Neural-network predictions for real and hypothetical materials (not calculations).

Q: What does ML-DD-RSH-CAM give for Sb on Se's site in TeSe (space group P1) (remark: further charges may be stable)?
A: The transition level above valence band (0/-1) is 0.11 eV.

Task: estimate the ML-DFT (r2SCAN) result for InTaO4(10-10) (space group #152).
Answer: ionization energy 7.84 eV

Q: What does ML-HSE06 + SOC give for the In0.3125Al0.6875As0.3125Sb0.6875–InxAl1−xAs (x = 0.6875) heterointerface, (110) orientation, at the in-plane lattice constant of InP (remark: this method failed a lab check)?
A: The hole barrier from the first layer into the second is 0.59 eV.

Q: What does ML-HSE06 + SOC give for the AlxGa1−xSb (x = 0.9375)–In0.125Al0.875As0.125Sb0.875 heterointerface, (001) orientation, at the in-plane lattice constant of In0.5Al0.5As (remark: this method failed a lab check)?
A: The hole barrier from the first layer into the second is 0.03 eV.

Task: estimate the ML-DFT (r2SCAN) result for PbRuO4 (space group #141).
Answer: electron effective mass 2.31 electron masses

Task: estimate the ML-hybrid DFT (HSE06) result for ordered Ta3Cd1.5Hg1.5AsSe1.5S7.5 (space group #2).
Answer: predicted band gap 1.15 eV

Task: estimate the ML-r2SCAN+rVV10 result for the ML SnS/TiSe2 interface.
Answer: unrelaxed work of separation 0.35 J/m²

Q: What does ML-DFT (r2SCAN) give for a neutral Se vacancy in Ca2SiSe4 (space group P21/c) (Se-rich)?
A: The formation energy is 2.30 eV.

Q: What does ML-DFT (r2SCAN) give for Gd2TeO6(1 1 0) (space group #136)?
A: The surface energy is 1.14 J/m².

Task: estimate the ML-r2SCAN+rVV10 result for ordered Mg0.25Cd0.75Te (space group #121) (300 K).
Answer: isotopically pure lattice thermal conductivity 4.0 W/(m K)

Q: What does ML-DFT (r2SCAN) give for the (0001) surface of SrPbSe2 (space group R-3m)?
A: The surface energy is 0.39 J/m².

Q: What does ML-r2SCAN with HSE06's shift give for amorphous Co52Ti48 oxide (remark: a learned potential made the glass; this method failed a lab check)?
A: The predicted Tauc gap is 3.87 eV.

Task: estimate the ML-r2SCAN+rVV10 result for the ML ZrSe2/1T-TaSe2 interface.
Answer: unrelaxed work of separation 0.27 J/m²

Task: estimate the ML-r2SCAN with HSE06's shift result for amorphous Si–Hf–Al–O–N (25.9 at.% Si, 7.9 at.% Hf, 5.5 at.% Al, 30.3 at.% O and 30.3 at.% N) (remark: a learned potential made the glass; this method failed a lab check).
Answer: predicted Tauc gap 4.17 eV

Task: estimate the ML-r2SCAN+U result for Hg2CoTaO6 (space group #225).
Answer: hole mass 2.45 m_e

Q: What does an ML model of a dielectric-dependent hybrid + SOC give for the CaZrO3–KNbO3 heterointerface, (001) orientation, at the in-plane lattice constant of LaScO3 (remark: this method failed a lab check)?
A: The electron barrier from the first layer into the second is -2.70 eV.

Task: estimate the ML-DFT (r2SCAN) result for a neutral Mn vacancy (V_Mn) in LiMnGe (space group #194) (under manganese-rich conditions).
Answer: formation energy 0.85 eV

Q: What does ML-hybrid DFT (HSE06) give for Ta on the Sn site (Ta_Sn) in Ta6Sn11Se6S22 (space group #4) (remark: further charges may be stable)?
A: The transition level above valence band (+1/0) is 0.70 eV.

Q: What does ML-DFT (r2SCAN) give for K6Ba4Sn2Se3S6(1 -1 0) (space group #2) (from the bulk band edges)?
A: The ionization energy is 3.63 eV.

Q: What does ML-DFT (r2SCAN) give for amorphous AlZrTe (atomic ratio Al:Zr:Te = 35:26:39) (remark: a learned potential made the glass)?
A: The static dielectric constant is 17.5.

Q: What does ML-DFT (r2SCAN) give for LiIn2AsS2(1 1 6) (space group #119)?
A: The surface energy is 0.57 J/m².

Q: What does ML-r2SCAN+rVV10 give for amorphous SbTeS (atomic ratio Sb:Te:S = 17:37:46) (remark: a learned potential made the glass)?
A: The density is 4.51 g/cm³.

Q: What does ML-DFT (r2SCAN) give for La2YMg33Cd3 (space group P4/nmm)?
A: The phonon-limited resistivity at 300 K is 25.9 μΩ cm.

Q: What does ML-r2SCAN+rVV10 give for amorphous Hf83Ta10Ti7 oxide (remark: a learned potential made the glass)?
A: The Young's modulus is 144 GPa.

Q: What does ML-r2SCANh give for Er2Zn2SiO7 (space group #113)?
A: The static dielectric constant is 12.3.

Q: What does ML-r2SCAN and r2SCAN+rVV10 give for TaSb3O7 (space group #2)?
A: The electronic permittivity is 5.13.

Q: What does ML-DFT (r2SCAN) give for the (10-17) surface of Dy4OS2 (space group R-3m)?
A: The work function is 2.84 eV.

Task: estimate the ML-r2SCAN+U result for Ba3Sm6Co3Mo2O18 (space group Pbam).
Answer: formation energy -2.94 eV per atom

Task: estimate the ML-DFT (r2SCAN) result for Cs3SrHg2F9 (space group P-1).
Answer: shear modulus 13.0 GPa

Q: What does ML-r2SCAN with HSE06 band edges give for S on O's site in Na2Sr4(O2)5 (space group P21/c) (remark: further charges may be stable)?
A: The transition level above valence band (+1/0) is 1.19 eV.

Task: estimate the ML-DFT (r2SCAN) result for Ca2RhIn8(1 1 2) (space group #123).
Answer: work function 3.81 eV

Q: What does ML-r2SCAN+U give for the (100) surface of BaMoOF4 (space group Pbcm)?
A: The surface energy is 0.48 J/m².